Provenance: each value below was estimated by a machine-learned model emulating the named method, and none was calculated or measured. Some random noise has been added.

Note that the ML-estimated r2SCAN+rVV10 relaxed work of separation (impurity left on the energetically preferred surface) for the NiAl(110)/α-MoB-type WB(112) interface after the addition of 1.1e15 F atoms per square centimetre (remark: this method has passed no lab check, and failed one on pairs that react) is about 1.1 J/m2.
Entry for one F atom in an interstitial position as a nearest neighbour of an extra W atom between lattice sites in monoclinic ZrO2 (remark: all defects neutral): ML-estimated HSE06 defect-pair binding energy = 4.38 eV.
Evaluating the neutral-pair binding energy (positive when the pair is more stable than its separate neutral parts) for a defect pair in BN (P63/mmc) with the N_i defect next to W on the B sublattice with ML-estimated HSE06 gives 2.25 eV.
As for a single Sb atom replacing Ge placed at the ScSi-on-Ge(001) interface (remark: an idealized interface), the segregation energy (final minus initial energy as the dopant leaves the semiconductor interior for the best interface site) with ML-estimated r2SCAN comes out at -1.5 eV.
What does ML-estimated HSE06 give for the neutral-state binding energy of a defect pair in SiGe with Cu at a site normally held by Ge next to La substituting for Ge? about 1.34 eV.
Entry for In(101) bonded to rock salt-type HfC(001) with 0.58 ML of B in between (remark: not checked against measurements): ML-estimated r2SCAN relaxed separation energy per unit area = 1.34 J/m2.
If ML-estimated HSE06 is used for Ga occupying one Si site and substitutional Ag on the Si site side by side in SiGe, the resulting neutral-state binding energy is 0.3 eV.
With exchange and correlation described by ML-estimated HSE06, the defect-defect binding energy for Si with an extra vanadium atom between lattice sites sitting right next to the Fe_Si substitutional defect (remark: all defects neutral) is 2.7 eV.
Method: ML-estimated HSE06; property: defect-pair binding energy (all species neutral, positive for attraction); structure: the first-neighbour pair formed by the Ag_i defect and a single B atom replacing Al in α-Al2O3; value: 3.12 eV.
